TiSrTe in No. 139 by ML-r²SCAN+rVV10 => reflectance (λ = 633 nm) 29.9 %
Mo6Cu6Sr in No. 71 by ML-r²SCAN => reflectance (λ = 633 nm) 59.7 %
TiZrNi2 in Amm2 by ML-r²SCAN => reflectance (λ = 633 nm) 54.6 %
InPd3Ca2Si4 in No. 115 by ML-r²SCAN => reflectance (λ = 633 nm) 54.2 %